Estimated by a model fitted to DFT

## monoclinic hafnium(IV) oxide (space group No. 14), interstitial Na next to interstitial Fe
ML-predicted HSE results
remark: shallow levels aren't counted
charge-state transition level (5+/4+) referenced to the VBM: 0.62 eV

## monoclinic zirconium(IV) oxide (space group No. 14), C-on-O substitution next to a Ba-on-Zr substitution
ML-HSE results
remark: shallow levels aren't counted
charge-state transition level (6+/4+) referenced to the VBM: 0.6 eV